Estimates, from a fitted model

For each compound: ML-estimated average volume per atom [Å³]; ML-estimated Debye temperature [kelvins]; ML-estimated volume modulus [gigapascals]; ML-estimated room-temperature thermal conductivity [W/(m K)]; ML-estimated highest phonon frequency [cm^-1]
LiMgAl2 = 17.98 450 52 51 370
NaDyH2C2STe9 = 27.3 140 18.6 0.8 1400
Tm2MgSb4O10 = 15.22 320 69 1.6 750
Eu3H8N2O8 = 9.87 350 57 2.7 2800
Ba2La2Zn2Ru2O11 = 13.28 380 129 1.9 730
Li6Ga4Ni3O12 = 9.06 600 135 5.2 690
HgZr2S2N2 = 17.44 290 121 3.2 600
Rb2Sr2Sc2PO4F9 = 15.47 340 54 1.0 940